Values estimated by a neural network for possibly hypothetical materials (not simulated directly).

At the ML-r2SCAN with hybrid band edges level, 4H-SiC with an a-Sc0.7Al0.3O1.5 overlayer (remark: a learned potential made the glass; this method failed a lab check) shows a conduction band discontinuity (Sc0.7Al0.3O1.5 relative to 4H-SiC) of 0.89 eV. At the ML-r2SCAN with hybrid band edges level, gallium nitride with an a-GaLuO3 overlayer (remark: a learned potential made the glass; this method failed a lab check) shows a conduction band discontinuity (GaLuO3 relative to GaN) of 0.92 eV. At the ML-r2SCAN with hybrid band edges level, 3C-SiC with an a-ScN overlayer (remark: a learned potential made the glass; this method failed a lab check) shows a conduction band discontinuity (ScN relative to 3C-SiC) of 0.81 eV. According to ML-r2SCAN with hybrid band edges, monolayer tungsten disulfide with an a-P0.6Hf0.4O2.3 overlayer (remark: a learned potential made the glass; this method failed a lab check) has a conduction band discontinuity (P0.6Hf0.4O2.3 relative to WS2) of 2.29 eV. According to ML-r2SCAN with hybrid band edges, amorphous La0.7Tb0.3O1.5 on AlGaAs2 (remark: a learned potential made the glass; this method failed a lab check; 4f levels left out) has a conduction band discontinuity (La0.7Tb0.3O1.5 relative to AlGaAs2) of 1.21 eV. At the ML-r2SCAN with hybrid band edges level, gallium arsenide with an a-Al0.7B0.3O1.5 overlayer (remark: a learned potential made the glass; this method failed a lab check) shows a conduction band discontinuity (Al0.7B0.3O1.5 relative to GaAs) of 2.84 eV. At the ML-r2SCAN with hybrid band edges level, gallium arsenide with an a-Al0.9Si0.1O1.55 overlayer (remark: a learned potential made the glass; this method failed a lab check) shows a conduction band discontinuity (Al0.9Si0.1O1.55 relative to GaAs) of 2.42 eV. At the ML-r2SCAN with hybrid band edges level, amorphous Zr0.8Ho0.2O1.9 on GaN (remark: a learned potential made the glass; this method failed a lab check; 4f levels left out) shows a conduction band discontinuity (Zr0.8Ho0.2O1.9 relative to GaN) of 1.37 eV. At the ML-r2SCAN with hybrid band edges level, 4H-SiC with an a-Ca0.5Ta0.5O1.5N0.17 overlayer (remark: a learned potential made the glass; this method failed a lab check) shows a conduction band discontinuity (Ca0.5Ta0.5O1.5N0.17 relative to 4H-SiC) of 0.10 eV. According to ML-r2SCAN with hybrid band edges, amorphous Hf0.7Sc0.3O1.85 on 4H-SiC (remark: a learned potential made the glass; this method failed a lab check) has a conduction band discontinuity (Hf0.7Sc0.3O1.85 relative to 4H-SiC) of 0.80 eV. According to ML-r2SCAN with hybrid band edges, AlGaAs2 with an a-Sc0.6Zr0.4O1.7 overlayer (remark: a learned potential made the glass; this method failed a lab check) has a conduction band discontinuity (Sc0.6Zr0.4O1.7 relative to AlGaAs2) of 1.08 eV. At the ML-r2SCAN with hybrid band edges level, gallium nitride with an a-Hf0.9B0.1O1.95 overlayer (remark: a learned potential made the glass; this method failed a lab check) shows a conduction band discontinuity (Hf0.9B0.1O1.95 relative to GaN) of 2.03 eV. According to ML-r2SCAN with hybrid band edges, gallium nitride with an a-Si0.7Y0.3O1.85 overlayer (remark: a learned potential made the glass; this method failed a lab check) has a conduction band discontinuity (Si0.7Y0.3O1.85 relative to GaN) of 3.28 eV. According to ML-r2SCAN with hybrid band edges, gallium nitride with an a-Si0.8Ge0.2O2 overlayer (remark: a learned potential made the glass; this method failed a lab check) has a conduction band discontinuity (Si0.8Ge0.2O2 relative to GaN) of 3.05 eV. At the ML-r2SCAN with hybrid band edges level, amorphous Nb0.9Zn0.1O1.43N0.61 on GaN (remark: a learned potential made the glass; this method failed a lab check) shows a conduction band discontinuity (Nb0.9Zn0.1O1.43N0.61 relative to GaN) of 0.23 eV. At the ML-r2SCAN with hybrid band edges level, SiGe with an a-Sr0.5Ta0.5O1.07N0.46 overlayer (remark: a learned potential made the glass; this method failed a lab check) shows a conduction band discontinuity (Sr0.5Ta0.5O1.07N0.46 relative to SiGe) of 1.51 eV. At the ML-r2SCAN with hybrid band edges level, gallium antimonide with an a-Er0.7Zn0.3O1.35 overlayer (remark: a learned potential made the glass; this method failed a lab check; 4f levels left out) shows a conduction band discontinuity (Er0.7Zn0.3O1.35 relative to GaSb) of 1.53 eV. At the ML-r2SCAN with hybrid band edges level, 4H-SiC with an a-Ta0.9Hf0.1O2.45 overlayer (remark: a learned potential made the glass; this method failed a lab check) shows a conduction band discontinuity (Ta0.9Hf0.1O2.45 relative to 4H-SiC) of 0.37 eV. At the ML-r2SCAN with hybrid band edges level, gallium nitride with an a-Si0.9Ti0.1O1.71N0.19 overlayer (remark: a learned potential made the glass; this method failed a lab check) shows a conduction band discontinuity (Si0.9Ti0.1O1.71N0.19 relative to GaN) of 2.71 eV. According to ML-r2SCAN with hybrid band edges, gallium nitride with an a-Si0.7Lu0.3O1.13N0.48 overlayer (remark: a learned potential made the glass; this method failed a lab check) has a conduction band discontinuity (Si0.7Lu0.3O1.13N0.48 relative to GaN) of 2.70 eV. At the ML-r2SCAN with hybrid band edges level, gallium nitride with an a-Zn0.6Y0.4O1.2 overlayer (remark: a learned potential made the glass; this method failed a lab check) shows a conduction band discontinuity (Zn0.6Y0.4O1.2 relative to GaN) of 0.13 eV. At the ML-r2SCAN with hybrid band edges level, 4H-SiC with an a-Ba0.6Ti0.4O1.4 overlayer (remark: a learned potential made the glass; this method failed a lab check) shows a conduction band discontinuity (Ba0.6Ti0.4O1.4 relative to 4H-SiC) of 0.32 eV. According to ML-r2SCAN with hybrid band edges, gallium nitride with an a-Pr2O3 overlayer (remark: a learned potential made the glass; this method failed a lab check; 4f levels left out) has a conduction band discontinuity (Pr2O3 relative to GaN) of 1.36 eV. According to ML-r2SCAN with hybrid band edges, 4H-SiC with an a-Ga0.6Si0.4O1.46Mg0.16 overlayer (remark: a learned potential made the glass; this method failed a lab check) has a conduction band discontinuity (Ga0.6Si0.4O1.46Mg0.16 relative to 4H-SiC) of 0.12 eV. According to ML-r2SCAN with hybrid band edges, gallium nitride with an a-B0.8Tb0.2O2.06N0.23 overlayer (remark: a learned potential made the glass; this method failed a lab check; 4f levels left out) has a conduction band discontinuity (B0.8Tb0.2O2.06N0.23 relative to GaN) of 3.23 eV. According to ML-r2SCAN with hybrid band edges, 4H-SiC with an a-Ta0.6Ba0.4O1.9 overlayer (remark: a learned potential made the glass; this method failed a lab check) has a conduction band discontinuity (Ta0.6Ba0.4O1.9 relative to 4H-SiC) of 0.43 eV. At the ML-r2SCAN with hybrid band edges level, gallium nitride with an a-Hf0.8Mg0.2O1.54N0.17 overlayer (remark: a learned potential made the glass; this method failed a lab check) shows a conduction band discontinuity (Hf0.8Mg0.2O1.54N0.17 relative to GaN) of 1.63 eV. According to ML-r2SCAN with hybrid band edges, monolayer tungsten disulfide with an a-Si0.6Al0.4O1.1N0.47 overlayer (remark: a learned potential made the glass; this method failed a lab check) has a conduction band discontinuity (Si0.6Al0.4O1.1N0.47 relative to WS2) of 2.01 eV. At the ML-r2SCAN with hybrid band edges level, monolayer tungsten diselenide with an a-Si0.6Al0.4O0.72N0.72 overlayer (remark: a learned potential made the glass; this method failed a lab check) shows a conduction band discontinuity (Si0.6Al0.4O0.72N0.72 relative to WSe2) of 1.46 eV. At the ML-r2SCAN with hybrid band edges level, amorphous HfSnO4 on GaN (remark: a learned potential made the glass; this method failed a lab check) shows a conduction band discontinuity (HfSnO4 relative to GaN) of 0.04 eV. At the ML-r2SCAN with hybrid band edges level, gallium nitride with an a-Sn0.8Ga0.2O1.9 overlayer (remark: a learned potential made the glass; this method failed a lab check) shows a conduction band discontinuity (Sn0.8Ga0.2O1.9 relative to GaN) of -1.05 eV. According to ML-r2SCAN with hybrid band edges, 4H-SiC with an a-La0.6Y0.4O1.5 overlayer (remark: a learned potential made the glass; this method failed a lab check) has a conduction band discontinuity (La0.6Y0.4O1.5 relative to 4H-SiC) of 0.00 eV.